In place of calculations or measurements, all entries below give a machine-learned model's estimate of what the named method would yield. Some random noise has been added.

For the TaC/SiGe(001) interface with an extra C atom between lattice sites (remark: an idealized interface), the segregation energy (dopant energy at the best interface site minus that inside the semiconductor) expected from ML-predicted r2SCAN is -2.8 eV.
The entry for Cu occupying one Si site immediately neighbouring the Ba-on-Si substitution in SiGe, ordered as zinc blende (the real alloy is random) records the ML-predicted HSE06 neutral-pair binding energy as about 1.1 eV.
Next is As substituting for S next to substitutional Sc on the Mo site in bulk 2H-MoS2 (remark: all defects neutral), where ML-predicted HSE06 puts the defect-pair binding energy at 0.3 eV.
For the Sn2AlV complex in Ge, ML-predicted HSE06 gives the total binding energy (energy released on assembling the neutral cluster from isolated neutral defects) as about 1.6 eV.
Our ML-predicted HSE06 estimate of the capture energy (drop in energy on adding one neutral interstitial to the neutral cluster) for Ge containing the O interstitial attached to a complex of one vacancy and three Zn on adjoining lattice sites is about 2.8 eV.
Question: For the Ag interstitial at the ZrCu5/Si(111) interface (remark: an idealized interface), what is the bulk-to-interface transfer energy (dopant energy at the best interface site minus that in the semiconductor) in ML-predicted r2SCAN? Answer: -2.0 eV.
For the segregation energy (dopant energy at the best interface site minus that inside the semiconductor) of Ni at an interstitial site at the junction of Gd3Si5 and SiGe(110) (remark: an idealized interface), ML-predicted r2SCAN yields -2.62 eV.
ML-predicted r2SCAN+rVV10 predicts the relaxed separation energy per unit area for Ti(0001) in contact with niobium monoxide-type NbO(110) across an interface containing S at an areal density of 8.7 nm^-2 (remark: this method has passed no lab check, and failed one on pairs that react) to be 2.2 J/m2.
With the ML-predicted HSE06 functional, the binding energy (neutral pair relative to its separate neutral parts, positive if bound) for the first-neighbour pair formed by one Ru atom in place of a host Al atom and the N_O substitutional defect in α-Al2O3 works out to about 0.9 eV.
Using ML-predicted HSE06, we find that the interstitial-to-cluster binding energy for Ge containing a single Cu interstitial attached to a dopant-vacancy complex of composition B3V (remark: all defects neutral) is 3.1 eV.
The association energy (energy released on pairing, with all species neutral) obtained with ML-predicted HSE06 for the nearest-neighbour configuration of Y substituting for N and substitutional Ta on the N site in Si2N2O is about 0.75 eV.
